Approximate values from a learned model for real and hypothetical materials (not first-principles results)

ML-DFT-r2SCAN predicts that PtSnO4 (P21/c) (at 300 K) has a frequency at 90% cumulative lattice thermal conductivity of 185 1/cm. ML-r2SCAN+rVV10 predicts that AlNb4Ti2S2 (P6mm) has a DOS at EF of 0.6 per eV per atom.